Estimated by a model fitted to DFT

1. TmMg(110) [Pm-3m]/Xe(110) [Fm-3m] junction: ML-predicted r2SCAN+rVV10 (remark: this method failed a lab check: work of separation) work of separation per unit area 0.4 J/m²
2. RbBr(100) [Fm-3m]/Ca3PN(100) [Pm-3m] junction: ML-predicted r2SCAN+rVV10 work of separation per unit area 0.4 J/m²